Properties predicted by machine learning (not calculations):

ML-HSE06 hybrid DFT run on ZnGeO3 (R3c, #161), As_O (remark: further charges may be stable) finished: (+/0) charge transition level above the VBM = 2.43 eV